ML estimates for known or invented materials (not simulated directly).

We ran ML-r²SCAN+rVV10 with HSE06 band edges on a sulfur antisite on the zinc site in Mg3ZnS4 (magnesium zinc sulfide) (#215) (in the growth that favours it most) (remark: further charges may be stable) and found that its E_f(q = +1, EF = E_VBM) is 1.37 eV.
We ran ML-r²SCAN with HSE06 band edges on an antimony vacancy defect in HoPtSb (holmium platinum antimonide) (#216) (in the growth that favours it most) (remark: further charges may be stable) and found that its E_f(q = +1, EF = E_VBM) is 3.17 eV.
We ran ML-r²SCAN with HSE06 band edges on a substitutional sodium impurity at the calcium site in CaSr2BN3 (#123) (in the growth that favours it most) (remark: further charges may be stable) and found that its E_f(q = +1, EF = E_VBM) is 1.34 eV.
We ran ML-r²SCAN+rVV10 with HSE06 band edges on a rhodium vacancy defect in Cs3Rh2H9 (cesium rhodium hydride) (#8) (in the growth that favours it most) (remark: further charges may be stable) and found that its E_f(q = +1, EF = E_VBM) is 1.21 eV.
We ran ML-r²SCAN with HSE06 band edges on O vacancy in Sn(SO3)2 (P21/c) (in the growth that favours it most) (remark: further charges may be stable) and found that its E_f(q = +1, EF = E_VBM) is -0.27 eV.
We ran ML-r²SCAN+rVV10 with HSE06 band edges on a chlorine vacancy defect in Cd2PCl2 (#14) (in the growth that favours it most) (remark: further charges may be stable) and found that its E_f(q = +1, EF = E_VBM) is -0.23 eV.
We ran ML-r²SCAN with HSE06 band edges on interstitial hydrogen in AlP (aluminum phosphide) (#216) (in the growth that favours it most) (remark: further charges may be stable) and found that its E_f(q = +1, EF = E_VBM) is 0.76 eV.
We ran ML-r²SCAN with HSE06 band edges on interstitial hydrogen in BeTe (beryllium telluride) (#186) (in the growth that favours it most) (remark: further charges may be stable) and found that its E_f(q = +1, EF = E_VBM) is 1.70 eV.
We ran ML-r²SCAN+rVV10 with HSE06 band edges on a substitutional ruthenium impurity at the strontium site in Sr4As2O (#139) (in the growth that favours it most) (remark: further charges may be stable) and found that its E_f(q = +1, EF = E_VBM) is 1.42 eV.
When P on B's site in B3GaP4 (P-43m) (in the growth that favours it most) is calculated with ML-r²SCAN with HSE06 band edges (remark: further charges may be stable), the E_f(q = +1, EF = E_VBM) is 1.42 eV.
When interstitial hydrogen in Rh2Ge3Te3 (#148) (in the growth that favours it most) is calculated with ML-r²SCAN with HSE06 band edges (remark: further charges may be stable), the E_f(q = +1, EF = E_VBM) is 1.18 eV.
When a substitutional nitrogen impurity at the antimony site in KSb (potassium antimonide) (#14) (in the growth that favours it most) is calculated with ML-r²SCAN+rVV10 with HSE06 band edges (remark: further charges may be stable), the E_f(q = +1, EF = E_VBM) is 2.47 eV.
When a substitutional barium impurity at the gold site in TlAu3O6 (thallium gold oxide) (#2) (in the growth that favours it most) is calculated with ML-r²SCAN with HSE06 band edges (remark: further charges may be stable), the E_f(q = +1, EF = E_VBM) is 3.30 eV.
When a substitutional rhodium impurity at the selenium site in SnCs2P2Se6 (#14) (in the growth that favours it most) is calculated with ML-r²SCAN+rVV10 with HSE06 band edges (remark: further charges may be stable), the E_f(q = +1, EF = E_VBM) is 1.65 eV.
When an aluminum antisite on the magnesium site in Al2MgSiP4 (#121) (in the growth that favours it most) is calculated with ML-r²SCAN with HSE06 band edges (remark: further charges may be stable), the E_f(q = +1, EF = E_VBM) is -1.39 eV.
We ran ML-r²SCAN with HSE06 band edges on a substitutional fluorine impurity at the oxygen site in Ga2GeO5 (#63) (in the growth that favours it most) (remark: further charges may be stable) and found that its E_f(q = +1, EF = E_VBM) is -2.94 eV.
We ran ML-r²SCAN with HSE06 band edges on a substitutional germanium impurity at the oxygen site in HfZr3O8 (hafnium zirconium oxide) (#1) (in the growth that favours it most) (remark: further charges may be stable) and found that its E_f(q = +1, EF = E_VBM) is 1.36 eV.
When F on S's site in MoSeS (P-6m2) (in the growth that favours it most) is calculated with ML-r²SCAN+rVV10 with HSE06 band edges (remark: further charges may be stable), the E_f(q = +1, EF = E_VBM) is 0.98 eV.
We ran ML-r²SCAN with HSE06 band edges on a hydrogen interstitial in H14Ca2O9 (#147) (in the growth that favours it most) (remark: further charges may be stable) and found that its E_f(q = +1, EF = E_VBM) is -2.29 eV.
When F on S's site in ZrSnS3 (Pnma) (in the growth that favours it most) is calculated with ML-r²SCAN+rVV10 with HSE06 band edges (remark: further charges may be stable), the E_f(q = +1, EF = E_VBM) is -0.28 eV.
When a sulfur interstitial in PtS (platinum sulfide) (#84) (in the growth that favours it most) is calculated with ML-r²SCAN with HSE06 band edges (remark: further charges may be stable), the E_f(q = +1, EF = E_VBM) is 3.29 eV.
When Sn on In's site in Ag2In2TeSe3 (C2) (in the growth that favours it most) is calculated with ML-r²SCAN+rVV10 with HSE06 band edges (remark: further charges may be stable), the E_f(q = +1, EF = E_VBM) is -0.19 eV.
When a zinc antisite on the arsenic site in Zn4O9As2 (#14) (in the growth that favours it most) is calculated with ML-r²SCAN with HSE06 band edges (remark: further charges may be stable), the E_f(q = +1, EF = E_VBM) is 4.94 eV.
When a substitutional arsenic impurity at the tellurium site in Be5Sb2Te4 (#20) (in the growth that favours it most) is calculated with ML-r²SCAN+rVV10 with HSE06 band edges (remark: further charges may be stable), the E_f(q = +1, EF = E_VBM) is 1.46 eV.
When a substitutional fluorine impurity at the selenium site in Al4GeAs2Se (#82) (in the growth that favours it most) is calculated with ML-r²SCAN+rVV10 with HSE06 band edges (remark: further charges may be stable), the E_f(q = +1, EF = E_VBM) is 1.18 eV.
When interstitial hydrogen in C (#58) (in the growth that favours it most) is calculated with ML-r²SCAN with HSE06 band edges (remark: further charges may be stable), the E_f(q = +1, EF = E_VBM) is 2.63 eV.
When a sulfur antisite on the cadmium site in CdMgS2 (cadmium magnesium sulfide) (#115) (in the growth that favours it most) is calculated with ML-r²SCAN with HSE06 band edges (remark: further charges may be stable), the E_f(q = +1, EF = E_VBM) is 1.30 eV.
When a substitutional magnesium impurity at the yttrium site in Y2SiO5 (#15) (in the growth that favours it most) is calculated with ML-r²SCAN with HSE06 band edges (remark: further charges may be stable), the E_f(q = +1, EF = E_VBM) is 1.49 eV.
We ran ML-r²SCAN+rVV10 with HSE06 band edges on a substitutional fluorine impurity at the tellurium site in Zn3CdTe4 (zinc cadmium telluride) (#215) (in the growth that favours it most) (remark: further charges may be stable) and found that its E_f(q = +1, EF = E_VBM) is 0.75 eV.
When an antimony vacancy defect in GaCdNa2SbS4 (#11) (in the growth that favours it most) is calculated with ML-r²SCAN+rVV10 with HSE06 band edges (remark: further charges may be stable), the E_f(q = +1, EF = E_VBM) is 1.06 eV.
When Ge on S's site in CaS (F-43m) (in the growth that favours it most) is calculated with ML-r²SCAN with HSE06 band edges (remark: further charges may be stable), the E_f(q = +1, EF = E_VBM) is 0.95 eV.
When a substitutional strontium impurity at the silver site in Ga2Ag2SSe3 (#5) (in the growth that favours it most) is calculated with ML-r²SCAN+rVV10 with HSE06 band edges (remark: further charges may be stable), the E_f(q = +1, EF = E_VBM) is 0.54 eV.